Machine-learning estimates, not calculations

GaSb (F-43m), Cd migration by the interstitial mechanism, zinc-blende, charge +2
functional: ML-r2SCAN
long-range migration barrier: 0.48 eV

wurtzite AlN, Sn_Al substitution beside Si replacing a N atom
functional: ML-predicted HSE06
complex binding energy for total charge +2: 0.06 eV

crystalline InGaZnO4, with Ga and Zn ordered in rows, As_O-Si_Ga complex
functional: ML-predicted HSE06
remark: shallow levels aren't counted
thermodynamic charge transition level (+2/+1) from the valence band: 1.43 eV

HfO2 (Pca21), S_int carrying total charge 0, polar orthorhombic
functional: ML-r2SCAN
diffusion barrier: 0.92 eV